Surrogate-model predictions

ML-estimated r²SCAN+rVV10 gives a Pm-3m LaB6(111)/P-31c Ti3O(0001) stack a W_sep of 3.32 J/m^2.

ML-estimated r²SCAN+rVV10 predicts that Pnma PbCl2(001) on P-3c1 Mg4Nb2O9(0001) has a W_sep of 0.71 J/m^2.

ML-estimated r²SCAN+rVV10 gives a Pm-3m PrMg(110)/I4/mcm Pt3Ge(112) stack a W_sep of 3.91 J/m^2.

ML-estimated r²SCAN+rVV10 predicts that diamond-structured C(111) covered by NiAl(110) (remark: this method failed its lab check) has a W_sep of 1.17 J/m^2.

ML-estimated r²SCAN+rVV10 gives a Pa-3 PdSb2(110)/Pm-3n V3Si(110) stack a W_sep of 3.9 J/m^2.

ML-estimated r²SCAN+rVV10 gives a P42/mnm TiO2(100)/Fm-3m SrSe(100) stack a W_sep of 0.7 J/m^2.

ML-estimated r²SCAN+rVV10 gives an I4/mcm Hf2Si(101)/Pnma BaBr2(001) stack (remark: this method failed a lab check: work of separation) a W_sep of 0.81 J/m^2.

ML-estimated r²SCAN+rVV10 predicts that a Fm-3m DyH2(110)/R-3m HgIn(10-14) stack has a W_sep of 1.42 J/m^2.

ML-estimated r²SCAN+rVV10 predicts that a Pm-3n V3Ge(100)/I41/amd Mo2N(001) stack has a W_sep of 3.89 J/m^2.

ML-estimated r²SCAN+rVV10 predicts that Al-terminated Ti2AlN(0001) covered by Ga(010) (remark: this method has passed no lab check, and failed one on pairs that react) has a W_sep of 1.96 J/m^2.

ML-estimated r²SCAN+rVV10 predicts that an Imm2 Cu2SnTe3(121)/Pm-3m BaMoO3(111) stack has a W_sep of 1.78 J/m^2.

ML-estimated r²SCAN+rVV10 predicts that a Fm-3m Th(110)/Pca21 ZrO2(100) stack (remark: this method failed a lab check: work of separation) has a W_sep of 1.53 J/m^2.

ML-estimated r²SCAN+rVV10 predicts that F-43m DyNiSb(100) on C2/m Al2O3(100) has a W_sep of 0.76 J/m^2.

ML-estimated r²SCAN+rVV10 predicts that a Cmcm YSi(001)/P-6m2 LiPd(0001) stack has a W_sep of 2.85 J/m^2.

ML-estimated r²SCAN+rVV10 gives a Fm-3m YP(100)/P42/nmc Nb4O5(101) stack a W_sep of 1.97 J/m^2.

ML-estimated r²SCAN+rVV10 gives Ca-terminated CaSnO3(010) covered by Ba(110) (remark: this method failed a lab check: a work of adhesion's change between two substrates) a W_sep of 0.96 J/m^2.